Surrogate-model predictions

Formula & Method & Interfacial work of separation [J/m²] \\
\hline
Te (10$\bar{1}$0) [P3$_1$21]/CaIn$_2$P$_2$ (0001) [P6$_3$/mmc] interface & estimated r2SCAN+rVV10 & 1 \\
MnIr (112) [P4/mmm]/Ta$_6$S (10$\bar{1}$) [C2/c] interface & estimated r2SCAN+rVV10 & 4.2 \\